At the ML-r2SCAN+rVV10 level, a neutral selenium vacancy defect (VSe) in tetragonal potassium hafnium selenide (K4HfSe4) in I-42m, no. 121 (selenium-rich environment) shows a formation energy E_f of 4.6 eV.
At the ML-r2SCAN+D3 level, amorphous As21Sb11Te52Se16 (remark: a learned potential made the glass) shows an estimated band gap excluding tail states of 1.0 eV.
According to an ML model of a dielectric-dependent hybrid with spin–orbit coupling, a KTaxSb1−xO3 (x = 0.5)/SrxPb1−xTiO3 (x = 0.5) heterostructure on NdScO3(001) (remark: this method failed a lab check) has a band offset VBM(KTa0.5Sb0.5O3) − VBM(Sr0.5Pb0.5TiO3) of -1.4 eV.
At the ML model of the study of a defect (r2SCAN, against HSE06's band edges) level, Ta on Th's site in K3Ce3ThSe8 in R-3m (remark: further charges may be stable) shows a ΔH_f of the defect at E_F = E_VBM + E_g/2 in its most favorable growth limit of 1.0 eV.
At the ML-r2SCAN+rVV10 with HSE06 band edges level, the NbAs (001) (I41md)/Lu2SiO5 (11-1) (C2/c) interface (remark: this method failed a lab check) shows an n-type Schottky barrier height of 1.7 eV.
According to ML-RPBE, a (010)-oriented surface of orthorhombic Y-Ni-Ir compound Y2NiIr2 in Immm, no. 71 has a N adsorption energy (RPBE) of -0.6 eV.
According to ML-r2SCAN+rVV10, a neutral sulfur vacancy defect (VS) in orthorhombic scandium tin sulfide (Sc4SnS2) in Cmcm, no. 63 (sulfur-rich environment) has a formation energy E_f of 4.9 eV.
At the ML model of a learned potential level, amorphous S51As49 shows a density ρ of 3.2 g/cm3.
At the ML-r2SCAN level, the (102) surface of InAsTe in Pnma (from the bulk band edges) shows an ionization potential of 5.1 eV.
According to an ML model of a dielectric-dependent hybrid with spin–orbit coupling, a La0.5Y0.5Sc0.25In0.75O3/KTaxNb1−xO3 (x = 0.75) heterostructure on Ca0.5Pb0.5HfO3(001) (remark: this method failed a lab check) has a band offset VBM(La0.5Y0.5Sc0.25In0.75O3) − VBM(KTa0.75Nb0.25O3) of 0.0 eV.
At the ML model of the study of adsorption in HSE06 (starting from r2SCAN's structures) level, the (010) surface of MnRu2 in Cmcm shows a H adsorption energy (HSE06) of -0.7 eV.
At the ML-HSE06 with spin–orbit coupling level, a Si1−xGex (x = 0.53125)/Ge heterostructure on GaAs(110) (remark: this method failed a lab check) shows a band offset CBM(Ge) − CBM(Si0.46875Ge0.53125) of 0.1 eV.